ML estimates for real and hypothetical materials

ML-HSE gives BeB4C2N2 [Pnma] a predicted band gap of 1.70 eV.
ML-r²SCAN with HSE06 band edges predicts that AlGaN2 (0001) with a La2Ni3 overlayer (remark: this method failed a lab check) has an n-SBH of 0.85 eV.
ML-r²SCAN+U predicts that the (20-25) face of CaMgMn2B4O12 [R-3m] has an E_vac − E_VBM of 6.77 eV.
ML-r²SCAN+rVV10 gives amorphous Al61P29Si10 oxide (remark: a learned potential made the glass) a mass per unit volume of 2.71 g cm⁻³.